* WIr2 in P63/mmc, (11-20) surface: an ML model of the study of adsorption in HSE06 (starting from r²SCAN+rVV10's structures) adsorption energy of CO by HSE06 -2.3 eV
* SrLaAgSe2S in Cmcm, orthorhombic, yttrium-for-strontium substitution (Y_Sr), in the growth that favours it most: ML-r²SCAN+rVV10 with HSE06 band edges (remark: further charges may be stable) formation energy with Fermi level in mid gap 1.2 eV
* amorphous ITZO (In:Sn:Zn = 39:34:27): ML-r²SCAN+rVV10 (remark: a learned potential made the glass) formation energy -1.7 eV/atom
* amorphous barium silicon titanium oxide (Ba0.69Si0.22Ti0.09O1.31): ML-r2SCAN (remark: a learned potential made the glass) static dielectric constant 15
* CaPt4Ga2Al in R-3m: ML-r2SCAN formation energy -0.9 eV per atom
* manganese disulfide (MnS2) in Pnnm, orthorhombic: ML-r2SCAN plasma frequency 2.3 eV
* amorphous Ge11Se85S4: ML-r²SCAN+rVV10 (remark: a learned potential made the glass) Young's modulus 12 GPa
* RbNaZn3O4 in Cm, monoclinic: ML-r2SCAN hole mass 2.8 m_e
* Ag(111)/YPtSb(100) interface: ML-r²SCAN+rVV10 with HSE06 band edges (remark: this method failed a lab check) electron barrier 0.7 eV
* Ti3Rh5/SiGe(100): ML-r²SCAN with HSE06 band edges (remark: this method failed a lab check) electron barrier 0.7 eV
* CdSe0.1875S0.8125/InP heterojunction, (110) orientation, at the in-plane lattice constant of InAs: ML-HSE06 + SOC (remark: this method failed a lab check) hole barrier from the first layer into the second -0.8 eV
* Mg2LaBaC in P4/mmm, tetragonal: ML-r²SCAN+rVV10 formation energy 0.0 eV per atom
* BaVO(SbO4) in Pna2_1, orthorhombic: ML-r²SCAN+U estimated band gap 3.0 eV
* PdPtAu in C2/m, Pt and Au on each other's sites, charge: 0: ML-r2SCAN energy to exchange two nearby atoms 0.1 eV
* InAs/Cd0.75Mg0.25Se on GaSb(001): ML-HSE06 + SOC (remark: this method failed a lab check) hole barrier from the first layer into the second 1.0 eV
* Rb2YNpS4 in P2/m: ML-r2SCAN electronic permittivity by r2SCAN 5.1